Rough figures, taken from calculations and perturbed at random

1. zinc-blende ZnSe, nearest-neighbor pair of In at a Zn site and substitutional Al on the Zn sublattice: approximate HSE06 charge transition level (+2/0) below the conduction band minimum -0.15 eV
2. alpha-quartz SiO2, Hf_Si-V_O pair: approximate HSE06 distance of the 0/-1 level below the conduction band 0.47 eV